However they are worded, all statements below give machine-learned estimates of the named method's results, not calculations or measurements. Some random noise has been added.

The relaxed film-substrate work of separation that ML-predicted r2SCAN+rVV10 assigns to the Pt (001)/ZnO (10-10) (wurtzite structure) interface with a sheet density of 2.4e14 fluorine atoms per cm² (remark: this method failed a lab check: a work of adhesion's change between two substrates) is 1.71 J m⁻².
Q: What is the ML-predicted HSE06 pair binding energy (positive = bound) for neutral defects for the complex formed by lanthanum substituting for aluminum and tellurium substituting for oxygen in alpha-Al2O3? A: about 0.5 eV.
Estimated relaxed adhesion energy (work per area to split the interface, minimized over which surface keeps the impurity) for the interface between TiAl (101) and Al-ended Ti<sub>2</sub>AlN (0001) (211 MAX structure) containing 6.5 atoms of silicon per square nanometre (remark: this method has passed no lab check, and failed one on pairs that react) (ML-predicted r2SCAN+rVV10): 2.3 J m⁻².
Estimated work of separation after relaxation for Ce (001) on Ta<sub>2</sub>C (01-11) (anti-CdI2 structure) with 7.7 boron atoms per square nanometre trapped beneath the film (remark: this method has passed no lab check, and failed one on pairs that react) (ML-predicted r2SCAN+rVV10): about 3.40 J m⁻².
Modelling a single hafnium interstitial in the interfacial region of TiOs/Si (111) (remark: an idealized interface) with ML-predicted r²SCAN, one finds that the interfacial segregation energy (energy at the preferred interface site, taking the semiconductor interior as zero) is about -3.5 eV.
Note that the ML-predicted HSE06 interstitial-to-cluster binding energy for diamond-cubic Ge (Fd-3m) containing a single chromium interstitial attached to the vacancy-dopant cluster Be3V (remark: all defects neutral) is about 2.2 eV.
For Cu<sub>3</sub>Se<sub>2</sub> (relaxed from COD 9009856) on Si (110) with the Co_i defect at the interface (remark: an idealized interface), we find the ML-predicted r²SCAN segregation energy (best interface site versus semiconductor bulk, negative values favour pile-up) to be about -1.71 eV.
For a single sodium interstitial where Ga meets Si (111) (remark: an idealized interface), ML-predicted r²SCAN gives the best-site segregation energy as about -2.2 eV.
For the best-site segregation energy for one nitrogen atom in an interstitial position at the interface of Si (110) with an overlayer of NiAl (remark: an idealized interface), the ML-predicted r²SCAN value is -2.5 eV.
Estimated E_bind (neutral defects, positive means attraction) for a Ni–O defect pair (Ni_i–O_Ge) in Ge (germanium) (ML-predicted HSE06): 1.34 eV.
